Machine-learning estimates for known or invented materials (not calculations).

formula, space group, functional, bulk elastic modulus [GPa]
Ac2NiO5, Pnma, ML-r2SCAN+U, 115
KSr5Ti4Sc2F12, P4mm, ML-DFT (PBEsol), 67
Be2MoO6Zn, R3, ML-r2SCAN meta-GGA, 159
Al6LaSi, P2/m, ML-r2SCAN+D4, 76
InMo3Re3Se8, R3, ML-r2SCAN+rVV10, 61
Ir2La4Ni, C2/m, ML-r2SCAN meta-GGA, 52
MgN3Ti2, P63/mmc, ML-r2SCAN meta-GGA, 236
Al3CaHf13N21, Cmcm, ML-r2SCAN meta-GGA, 202
Al4MoO11Ti, C2/m, ML-r2SCAN meta-GGA, 195
La10O3Si8, P6/mmm, ML-r2SCAN meta-GGA, 82
Ce3Zr9Ru8N4, Immm, ML-r2SCAN meta-GGA, 175
Co2CsNi2P4Rb, I4/mmm, ML-r2SCAN meta-GGA, 57
Al3MgY, P21/m, ML-r2SCAN meta-GGA, 66
HfSnTe4, Cmc21, ML-r2SCAN meta-GGA, 19.3
CeScRu2Sb2, P-4m2, ML-r2SCAN meta-GGA, 120
BaNi2Ra6Sb2, P63/mcm, ML-r2SCAN+rVV10, 17.6